Formula, Symmetry, Method, Remark, Result
LaPO4, P6222, ML-r2SCAN+U, without LO-TO splitting, maximum zone-center phonon frequency (no LO-TO splitting) 1114 1/cm
amorphous InSbSe (atomic ratio In:Sb:Se = 15:9:76), -, ML-r2SCAN+rVV10, a learned potential made the glass, E_form -0.20 eV/atom